Formula, Symmetry, Method, Result
Mg2NiN2, I4/mmm, ML-r²SCAN, Debye temperature ΘD based on the mean phonon frequency ⟨ω⟩ 709 K
trigonal PtCuTeO6, P312, ML-r²SCAN, effective d33 along the optimum direction 2.4 pC/N